Surrogate-model predictions for real and hypothetical materials (not calculations).

CaYS2I (space group P21/m) by ML-hybrid DFT (HSE06) -> estimated band gap 3.36 eV